ML zirconium nitride chloride on an arsenic(01-12) electrode
functional: ML-r2SCAN+rVV10
ideal work of separation (unrelaxed): 0.3 J m⁻²

monolayer α-In2Se3 (tetrahedral In down) on In(101)
functional: ML-r2SCAN+rVV10
ideal work of separation (unrelaxed): 0.3 J m⁻²

ML molybdenum diselenide on a cadmium(10-10) electrode
functional: ML-r2SCAN+rVV10
ideal work of separation (unrelaxed): 0.4 J m⁻²

ML platinum ditelluride on a hafnium ditelluride electrode
functional: ML-r2SCAN+rVV10
ideal work of separation (unrelaxed): 0.3 J m⁻²

ML gallium telluride on an arsenic(01-12) electrode
functional: ML-r2SCAN+rVV10
ideal work of separation (unrelaxed): 0.3 J m⁻²

ML MoSi2N4 on a titanium diselenide electrode
functional: ML-r2SCAN+rVV10
ideal work of separation (unrelaxed): 0.3 J m⁻²

ML platinum disulfide on a hafnium(0001) electrode
functional: ML-r2SCAN+rVV10
ideal work of separation (unrelaxed): 4.9 J m⁻²

ML bismuth selenide on a tungsten disilicide (110) electrode
functional: ML-r2SCAN+rVV10
ideal work of separation (unrelaxed): 1.5 J m⁻²